Estimated by a model fitted to DFT

cubic Li2S(110)/tetragonal AgAuF4(110) interface; ML-r2SCAN+rVV10; W_sep 0.9 J/m^2
monoclinic Ni3Sn4(001)/orthorhombic CrB(111) interface; ML-r2SCAN+rVV10; W_sep 2.8 J/m^2
TaN(10-11) [P-6m2]/antifluorite Rh2P(110) interface; ML-r2SCAN+rVV10; W_sep 4 J/m^2
tetragonal NbPd3(112)/hexagonal Cr2AlC(0001) interface; ML-r2SCAN+rVV10; W_sep 5 J/m^2